Estimated by a model fitted to DFT

[ML-r2SCAN+rVV10] tetragonal TiAl3(112) covered by orthorhombic NiGe(011): work of separation = 2.51 J/m²
[ML-r2SCAN+rVV10] P63/mmc PtSn(10-10) on Fm-3m Al(111): work of separation = 1.95 J/m²
[ML-r2SCAN+rVV10] cubic CdS(111)A covered by hexagonal CdSe(0001)A: work of separation = 1.13 J/m²
[ML-r2SCAN+rVV10] rhombohedral NaYS2(10-11) covered by cubic PrCd(100) (remark: this method failed a lab check: work of separation): work of separation = 1.25 J/m²
[ML-r2SCAN+rVV10] V(110) coating on rock salt-structured NbN(110) (remark: this method has passed no lab check, and failed one on pairs that react): work of separation = 4.69 J/m²
[ML-r2SCAN+rVV10] orthorhombic Cu3PSe4(010) covered by cubic TiC(100) (remark: this method failed a lab check: work of separation): work of separation = 1.02 J/m²
[ML-r2SCAN+rVV10] monoclinic Ca3V2O8(201) covered by hexagonal TiB2(0001) (remark: this method failed a lab check: work of separation): work of separation = 2.93 J/m²
[ML-r2SCAN+rVV10] tetragonal TiAl(110) covered by cubic YAg(100): work of separation = 2.45 J/m²
[ML-r2SCAN+rVV10] cubic DyH2(111) covered by tetragonal Ti5Te4(110): work of separation = 1.07 J/m²
[ML-r2SCAN+rVV10] tetragonal MgF2(101) covered by tetragonal Na2HgO2(001): work of separation = 0.28 J/m²
[ML-r2SCAN+rVV10] Ni(111) coating on ilmenite-structured MgTiO3(10−14) (remark: this method failed a lab check: a work of adhesion's change between two substrates): work of separation = 1.28 J/m²
[ML-r2SCAN+rVV10] cubic ZnS(100) covered by monoclinic NbTe2(10-1) (remark: this method failed a lab check: work of separation): work of separation = 0.35 J/m²